Machine-learning estimates for known or invented materials (not calculations):

Within ML-r²SCAN+rVV10 with HSE06 band edges, BP(110)/AgAlO₂(112̄0) is found to have a conduction band discontinuity ΔEc (positive if higher in BP) of 0.49 eV.
A neutral missing O atom (v_O) in Ni₂BO₄ [Fd3̄m] was studied in ML-r2SCAN, where its vacancy-induced Δμ_tot equals 1.977 μ_B.